Surrogate-model predictions

Crystal & Method & Remark & Work of separation [J m-2] \\
\hline
fcc Rh(111)/hexagonal YGa$_{2}$(0001) stack & ML-predicted r²SCAN+rVV10 & - & 4 \\
Ce(001) in contact with W$_{2}$C(101) & ML-predicted r²SCAN+rVV10 & this method has passed no lab check, and failed one on pairs that react & 4.1 \\
Fd-3m NdPt2(110) on P21/c Ca3WO6(010) & ML-predicted r²SCAN+rVV10 & this method failed a lab check: work of separation & 2 \\
P4/mmm PdHg(101) on Pnma NiSi(111) & ML-predicted r²SCAN+rVV10 & - & 2.5 \\
tetragonal Zr$_{3}$Ge(100)/CaCu5-type ThIr$_{5}$(10$\bar{1}$0) stack & ML-predicted r²SCAN+rVV10 & - & 5 \\
tetragonal YSi$_{2}$(101)/cubic Si(100) stack & ML-predicted r²SCAN+rVV10 & this method failed a lab check: work of separation & 2 \\
orthorhombic HfSi(210)/cubic HfN(100) stack & ML-predicted r²SCAN+rVV10 & - & 1.9 \\
A15 Nb$_{3}$Au(111)/hexagonal ZnS(0001)A [4H polytype] stack & ML-predicted r²SCAN+rVV10 & this method failed a lab check: work of separation & 2.6 \\
α-Al(100)/cubic Ir(110) stack & ML-predicted r²SCAN+rVV10 & - & 5.5 \\
orthorhombic PtSi(011)/orthorhombic PbZrO$_{3}$(011) stack & ML-predicted r²SCAN+rVV10 & this method failed a lab check: work of separation & 1.4 \\
rhombohedral AgScO$_{2}$(01$\bar{1}$2)/CaFe2O4-type SrIn$_{2}$O$_{4}$(001) stack & ML-predicted r²SCAN+rVV10 & - & 1.2 \\
HfH2(101)/Ag2BaSnSe4(010) interface & ML-predicted r²SCAN+rVV10 & this method failed a lab check: work of separation & 1.3 \\